Source of all values: a machine-learned model estimating the named method's output, not calculations or measurements. Some random noise has been added.

Density functional theory with ML-DFT-HSE06 puts the pair binding energy (neutral pair from neutral constituents, energy released on pairing) for an Y_{La}-Ga_{La} pair in A-La₂O₃ at about 0.4 eV.
The value we adopt for the ML-DFT-HSE06 binding energy (positive if they attract) (between neutral defects) of substitutional chlorine on the arsenic site complexed with substitutional selenium on the arsenic site in zinc-blende boron arsenide is 0.2 eV.
For the association energy for neutral defects (> 0 is attractive) for Zr on Cd's site next to interstitial Ru in zinc-blende CdTe (F-43m), the ML-DFT-HSE06 value is about 2.2 eV.
Note that the ML-DFT-HSE06 binding energy (energy released on pairing) for neutral defects for As on O's site next to Sb on Si's site in HfSiO4 (I41/amd) is about 4.58 eV.
Within the ML-DFT-HSE06 approximation, the pair binding energy (neutral pair from neutral constituents, positive means attraction) for a pair made of substitutional nitrogen on the oxygen site and palladium in an interstitial position (N_O–Pd_i) in cubic O3Y2 takes the value 3.86 eV.
The ML-DFT-HSE06 number for the Eb for neutral pair from neutral constituents (positive means attraction) of interstitial vanadium next to interstitial Sc in A-La2O3 is 0.7 eV.
The ML-DFT-HSE06 result for the binding energy (neutral pair from neutral constituents, isolated defects minus complex) of the tungsten–carbon complex (W$_{i}$–C$_{O}$) in sinoite (disilicon dinitride oxide) is about 5.7 eV.
Note that the ML-DFT-HSE06 binding energy (positive if they attract) (between neutral defects) for Ag_B-Hf_i in zinc-blende BAs is 2.1 eV.
When the vacancy-bromine pair (Vac_Cu–Br_O) in cuprite (Cu2O) is treated with ML-DFT-HSE06, the binding energy (positive if they attract) (between neutral defects) is 2.9 eV.
With exchange and correlation described by ML-DFT-HSE06, the pairing energy (positive if bound) for neutral pair from neutral constituents for the Cd–C complex (CdSi–CSi) in zircon-type HfSiO<sub>4</sub> is about 0.50 eV.
Question: For a Pd–vacancy defect pair ($\mathrm{Pd_{i}}$–$\mathrm{v_{Si}}$) in sinoite (Si$_{2}$N$_{2}$O), what is the binding energy of the complex (> 0 is attractive) for neutral defects in ML-DFT-HSE06? Answer: 7.6 eV.
For the Bi-Zn pair (Bi_O–Zn_Ti) in anatase titania, we find the ML-DFT-HSE06 binding energy (positive if bound) for neutral defects to be about 4.2 eV.
The binding energy Eb (neutral defects, positive means attraction) for the complex formed by O-site S and Al-site Zn (SO–ZnAl) in θ-Al2O3, according to ML-DFT-HSE06, is about 1.73 eV.
If ML-DFT-HSE06 is used for the Br–Ru complex (BrO–RuAl) in corundum (Al2O3), the resulting complex binding energy (positive if bound) for neutral defects is 1.66 eV.
Going by ML-DFT-HSE06, the neutral complex binding energy for a pair of adjacent defects in 1L MoS₂ comprising substitutional H on the S site and Na occupying one Mo site should be about 1.6 eV.
In the ML-DFT-HSE06 description of the Te$_\text{C}$–Zn$_\text{i}$ center in diamond (carbon), the association energy (neutral pair from neutral constituents, positive = bound) is 0.9 eV.
For a Na–O defect pair (Naᵢ–Oᵢ) in rhombohedral LaAlO₃ (R-3c), the E_bind (neutral pair from neutral constituents, positive means attraction) at the ML-DFT-HSE06 level of theory is 3.0 eV.
The binding energy of the complex (positive means attraction) for neutral defects obtained with ML-DFT-HSE06 for interstitial Pd next to interstitial Sc in Si2N2O (Cmc21) is 1.99 eV.
